Estimated by a model fitted to DFT

F-43m ThNiSn(110) on Pnma LaGaO3(100) by estimated r2SCAN+rVV10 => work of separation (WoS) 1.82 J/m^2
ThRh₃(100) (Pm-3m) on a ZrAl₃(001) (I4/mmm) substrate by estimated r2SCAN+rVV10 => work of separation (WoS) 6.7 J/m^2